| Formula | Symmetry | System | Functional | Remark | Result |
|---|---|---|---|---|---|
| VAgIn₂S₄ | Fddd | - | ML-r2SCAN+rVV10 | without LO-TO splitting | maximum zone-center phonon frequency (no LO-TO splitting) 427 cm⁻¹ |
| Al2H3F3 | R32 | - | ML-r2SCAN | - | conduction-band effective mass 0.66 m0 |
| Gd4YPuV4Se6O8 | C2/m | - | ML-r2SCAN | - | conduction-band effective mass 13.8 m0 |
| monolayer h-BN on Tl(0001) | - | - | ML-r2SCAN+rVV10 with HSE06 band edges | this method failed a lab check | n-type Schottky barrier height 2.17 eV |
| a-Ta₀.₉Si₀.₁O₂.₄₅/GaAs interface | - | - | ML-r2SCAN with hybrid band edges | a learned potential made the glass; this method failed a lab check | electron barrier height 1.17 eV |
| SrCaY2In4 | R-3m | - | ML-r2SCAN | - | modulus of rigidity (G) 22.3 GPa |
| Sn₂Ga₂Se₅ | Pna2₁ | - | ML-r2SCAN+rVV10 | - | ΔHf -0.56 eV/atom |
| Be₄Mg₃Te₇ | P2₁ | - | ML-r2SCAN+rVV10, without spin-orbit coupling, over all directions | - | conduction-band effective mass 0.53 m0 |
| 2L-CoS | - | - | ML-r2SCAN+rVV10 | this method failed a lab check | W_sep 0.412 J/m^2 |
| Ca3ZnO4 | Cm | interstitial O | ML-r2SCAN with HSE06 band edges | further charges may be stable | transition level ε(0/-) measured from the VBM 2.13 eV |
| (110) schafarzikite-type MgSb₂O₄ surface | - | - | ML-r2SCAN | - | VBM depth below vacuum 6.20 eV |
| orthorhombic MgSiN₂(010) on a monoclinic Sc₂Si₂O₇(110) substrate | - | - | ML-r2SCAN+rVV10 with HSE06 band edges | - | valence-band offset (film minus the substrate) 2.06 eV |
| Mg₃Tl electrode on a-ZrO₂ | - | - | ML-r2SCAN | a learned potential made the glass | work per unit area to separate the interface without relaxation 1.86 J/m^2 |
| TlMnClF₂ | Pnma | for T = 300 K | ML-r2SCAN+rVV10 | - | kL (no isotope scattering) 0.93 W m-1 K-1 |
| In₀.₁₂₅Al₀.₈₇₅P–Al₀.₀₆₂₅Ga₀.₉₃₇₅P₀.₉₃₇₅As₀.₀₆₂₅ heterointerface, coherently strained to (001)-oriented In₀.₁₂₅Ga₀.₈₇₅P | - | - | ML-HSE06 + SOC | this method failed a lab check | valence-band offset (first layer minus the second layer) -0.53 eV |
| Cu2MnI4 | I-42m | - | ML-r2SCAN+rVV10 | - | bulk modulus K 23.1 GPa |
| Zn₂BaO₃ | Cmc2₁ | - | ML-r2SCANh | - | ε(0) 12.0 |
| NiFe4Te3 | P-42m | - | ML-r2SCAN+rVV10 | - | ΔHf 0.00 eV/atom |
| W-B-Zr glass (43 at.% B and 9 at.% Zr, balance W) | - | - | ML-r2SCAN | a learned potential made the glass | mass density ρm 13.61 g/cm³ |
| Ni₃W electrode on a-Al₂O₃ | - | - | ML-r2SCAN | a learned potential made the glass | work per unit area to separate the interface without relaxation 1.51 J/m^2 |
| (100) Bi₂Ba₂Te₅ surface | P-1 | from the bulk band edges | ML-HSE06 | - | VBM depth below vacuum 4.97 eV |
| BiInPd₂Hf₂ | I-42d | - | ML-r2SCAN | - | ε∞ 20.6 |
| tetragonal MnPt(110)/rhombohedral SrNiF₆(11-20) contact | - | - | ML-r2SCAN+rVV10 with HSE06 band edges | this method failed a lab check | n-type Schottky barrier height 0.55 eV |
| BeZnSe₂ | I-42d | zinc on the selenium site | ML-HSE06 | further charges may be stable | transition level ε(+/0) measured from the VBM 1.88 eV |